compound	symmetry	theory	predicted band gap [eV]
Ba9V9S15N5	Cmce	ML-HSE06	1.4
CdGe2	P43212	ML-GW (G0W0@r²SCAN)	0.8
RbAg2BiCl6	R3	ML-HSE06	3.8
Cs4Os2OCl10	Pbca	ML-HSE06	1.7
C20Tl16MnN6O10	P-1	ML-HSE06	1.8
Rb2MgHfS4	Fddd	ML-HSE06	4.0
RuSI2	C2	ML-G0W0 with spin-orbit coupling	1.4
KBiTi2O6	P4mm	ML-HSE06	3.7
Rb3Ca2NpO6	C2/m	ML-HSE06	3.1
Mg4SiGe3Pd2W6	R3m	ML-HSE06	0.1
BaMo2O5(SeO3)2	Cmc21	ML-evGW0	5.0
Ba2PtAuO	P4/mmm	ML-HSE06	0.0